Estimates for ideal, clean interfaces

- C2/m Nb2Se(100) on Fm-3m Ac(110): estimated r²SCAN+rVV10 work of interfacial separation 1.62 J/m²
- cubic MgPd (100) on hexagonal CuScO2 (10-10): estimated r²SCAN+rVV10 (remark: this method failed a lab check: work of separation) work of interfacial separation 1.27 J/m²
- Fd-3m YPt2(100) on R-3m Al4C3(0001): estimated r²SCAN+rVV10 (remark: this method failed a lab check: work of separation) work of interfacial separation 1.71 J/m²
- tetragonal TaO2 (100) on rhombohedral NiS (02-21): estimated r²SCAN+rVV10 work of interfacial separation 1.12 J/m²
- hexagonal TiB2 (10-12) on cubic SrMg (110): estimated r²SCAN+rVV10 work of interfacial separation 2.17 J/m²
- rock-salt LiF (100) on tetragonal PdS (001): estimated r²SCAN+rVV10 work of interfacial separation 0.35 J/m²
- cubic LaB6 (111) on antifluorite Rh2P (111): estimated r²SCAN+rVV10 work of interfacial separation 2.06 J/m²
- Fm-3m Pt(111) on P-3m1 CaMg2As2(0001): estimated r²SCAN+rVV10 (remark: this method failed a lab check: work of separation) work of interfacial separation 2.21 J/m²